Crystal; Space group; System; Functional; Remark; Result
F3Tl; R-3c; -; ML-DFT (r2SCAN); -; mean electron mass 0.43 m_e
Ia-3 Y2O3 (110) with a Cm AlGa3N4 (010) [wurtzite (11-20)] overlayer; -; -; ML-r2SCAN+rVV10; this method failed a lab check; work of separation 1.63 J/m²
Cs2S2; Immm; neutral S-site vacancy, S-rich; ML-DFT (r2SCAN); -; defect formation energy 1.04 eV
AsO6SbZr; P312; -; ML-r2SCAN+D4; -; energy of formation -2.03 eV/atom
(001) GeMoSiV5 surface; Pmm2; -; ML-RPBE; -; adsorption energy of H by RPBE -0.91 eV
LaPd4AuSi; P4/mmm; (113) surface; ML-DFT (r2SCAN); -; surface energy 1.20 J/m2
AlBe2Ga3Ge2N8; C2/c; -; ML-hybrid DFT (HSE06); -; predicted band gap 4.15 eV
BL Cu2As4S3Cl2; -; -; ML-r2SCAN+rVV10; this method failed a lab check; work of separation 0.351 J/m²